Machine-learning estimates, not calculations

compound	space group	system	functional	result
2H-WSe$_2$	P6$_3$/mmc, no. 194	Re$_{\mathrm{W}}$-F$_{\mathrm{Se}}$	estimated HSE06	E$_{bind}$ (F$_{\mathrm{Se}}$[-] + Re$_{\mathrm{W}}$[0] ⇌ (F$_{\mathrm{Se}}$-Re$_{\mathrm{W}}$)[-], > 0 is attractive) 0.59 eV
θ-Al$_2$O$_3$	-	Li$_{\mathrm{i}}$-S$_{\mathrm{O}}$	ML-predicted HSE06	E$_{bind}$ (S$_{\mathrm{O}}$[0] + Li$_{\mathrm{i}}$[+] ⇌ (S$_{\mathrm{O}}$-Li$_{\mathrm{i}}$)[+], > 0 is attractive) 0.1 eV
zinc blende SiGe	F$\bar{4}$3m, no. 216	C$_{\mathrm{i}}$-Ge$_{\mathrm{Si}}$, modeled as an ordered alloy	ML-predicted HSE06	E$_{bind}$ (neutral defects, > 0 is attractive) 0.38 eV
monoclinic HfO$_2$	P2$_1$/c, no. 14	Na$_{\mathrm{i}}$-In$_{\mathrm{Hf}}$	ML-predicted HSE06	E$_{bind}$ (In$_{\mathrm{Hf}}$[-] + Na$_{\mathrm{i}}$[+] ⇌ (In$_{\mathrm{Hf}}$-Na$_{\mathrm{i}}$)[0], > 0 is attractive) 0.51 eV
hexagonal La$_2$O$_3$	-	Sn$_{\mathrm{La}}$-Li$_{\mathrm{La}}$	ML-estimated HSE06	E$_{bind}$ (Li$_{\mathrm{La}}$[+] + Sn$_{\mathrm{La}}$[+] ⇌ (Li$_{\mathrm{La}}$-Sn$_{\mathrm{La}}$)[2+], > 0 is attractive) 0.45 eV
diamond cubic Si	Fd-3m	C on Si's site next to Pd on Si's site	estimated HSE06	E$_{bind}$ (neutral defects, > 0 is attractive) 0.62 eV
zinc-blende GaAs	F-43m	Hf on Ga's site next to interstitial H	surrogate HSE06	E$_{bind}$ (Hf$_{\mathrm{Ga}}$[+] + H$_{\mathrm{i}}$[+] ⇌ (Hf$_{\mathrm{Ga}}$-H$_{\mathrm{i}}$)[2+], > 0 is attractive) -0.2 eV
CaF2	Fm-3m	Hf on Ca's site next to Mg on Ca's site	surrogate HSE06	E$_{bind}$ (Hf$_{\mathrm{Ca}}$[-] + Mg$_{\mathrm{Ca}}$[-] ⇌ (Hf$_{\mathrm{Ca}}$-Mg$_{\mathrm{Ca}}$)[2-], > 0 is attractive) 0.21 eV
C-type Sc$_2$O$_3$	-	Zr$_{\mathrm{Sc}}$-Hf$_{\mathrm{Sc}}$	estimated HSE06	E$_{bind}$ (Fermi energy at the conduction band edge, > 0 is attractive) 0.19 eV
beta-Si$_3$N$_4$	-	Li$_{\mathrm{i}}$-Hf$_{\mathrm{Si}}$	estimated HSE06	E$_{bind}$ (Hf$_{\mathrm{Si}}$[-] + Li$_{\mathrm{i}}$[+] ⇌ (Hf$_{\mathrm{Si}}$-Li$_{\mathrm{i}}$)[0], > 0 is attractive) 1.1 eV
anatase TiO2	I41/amd	Cu on Ti's site next to interstitial Fe	ML-HSE06	E$_{bind}$ (Fermi energy at mid-gap, > 0 is attractive) 1.33 eV
monoclinic ZrO$_2$	-	Ti$_{\mathrm{Zr}}$-Si$_{\mathrm{O}}$	ML-estimated HSE06	E$_{bind}$ (Si$_{\mathrm{O}}$[6+] + Ti$_{\mathrm{Zr}}$[0] ⇌ (Si$_{\mathrm{O}}$-Ti$_{\mathrm{Zr}}$)[6+], > 0 is attractive) 1.07 eV
zinc-blende ZnS	F-43m	Al on Zn's site next to B on Zn's site	estimated HSE06	E$_{bind}$ (neutral defects, > 0 is attractive) 0.92 eV
HfSiO4	I41/amd	Ga on Si's site next to Si on Hf's site	ML-predicted HSE06	E$_{bind}$ (Ga$_{\mathrm{Si}}$[0] + Si$_{\mathrm{Hf}}$[+] ⇌ (Ga$_{\mathrm{Si}}$-Si$_{\mathrm{Hf}}$)[+], > 0 is attractive) 1.06 eV
wurtzite AlN	-	Cl$_{\mathrm{i}}$-Si$_{\mathrm{Al}}$	ML-estimated HSE06	E$_{bind}$ (Si$_{\mathrm{Al}}$[-] + Cl$_{\mathrm{i}}$[-] ⇌ (Si$_{\mathrm{Al}}$-Cl$_{\mathrm{i}}$)[2-], > 0 is attractive) 0.87 eV
3C-SiC	F-43m	Al on C's site next to Sb on C's site	ML-estimated HSE06	E$_{bind}$ (neutral defects, > 0 is attractive) 1.34 eV
zircon (ZrSiO$_4$)	-	Zn$_{\mathrm{Si}}$-La$_{\mathrm{Zr}}$	ML-estimated HSE06	E$_{bind}$ (neutral defects, > 0 is attractive) 0.71 eV
beta-Ga$_2$O$_3$	-	Ga$_{\mathrm{i}}$-Ti$_{\mathrm{Ga}}$	surrogate HSE06	E$_{bind}$ (Ti$_{\mathrm{Ga}}$[0] + Ga$_{\mathrm{i}}$[3+] ⇌ (Ti$_{\mathrm{Ga}}$-Ga$_{\mathrm{i}}$)[3+], > 0 is attractive) 0.41 eV
2H-MoS2	P63/mmc	Ga on S's site next to Re on Mo's site	ML-predicted HSE06	E$_{bind}$ (Ga$_{\mathrm{S}}$[0] + Re$_{\mathrm{Mo}}$[+] ⇌ (Ga$_{\mathrm{S}}$-Re$_{\mathrm{Mo}}$)[+], > 0 is attractive) 0.49 eV
2H-WS$_2$	P6$_3$/mmc, no. 194	N$_{\mathrm{S}}$-Al$_{\mathrm{W}}$	ML-predicted HSE06	E$_{bind}$ (Al$_{\mathrm{W}}$[-] + N$_{\mathrm{S}}$[0] ⇌ (Al$_{\mathrm{W}}$-N$_{\mathrm{S}}$)[-], > 0 is attractive) 0.2 eV
α-quartz SiO$_2$	P3$_2$21, no. 154	Cu$_{\mathrm{Si}}$-Al$_{\mathrm{Si}}$	surrogate HSE06	E$_{bind}$ (Al$_{\mathrm{Si}}$[0] + Cu$_{\mathrm{Si}}$[+] ⇌ (Al$_{\mathrm{Si}}$-Cu$_{\mathrm{Si}}$)[+], > 0 is attractive) 0.94 eV
diamond-cubic Ge	-	Cl$_{\mathrm{i}}$-Si$_{\mathrm{Ge}}$	ML-HSE06	E$_{bind}$ (Fermi energy at the conduction band edge, > 0 is attractive) 0.22 eV
zinc-blende InP	F-43m	interstitial Be next to interstitial Fe	ML-HSE06	E$_{bind}$ (Fermi energy at the valence band edge, > 0 is attractive) -0.7 eV
cubic C	Fd$\bar{3}$m, no. 227	Bi$_{\mathrm{C}}$-Al$_{\mathrm{C}}$	ML-predicted HSE06	E$_{bind}$ (neutral defects, > 0 is attractive) 3.76 eV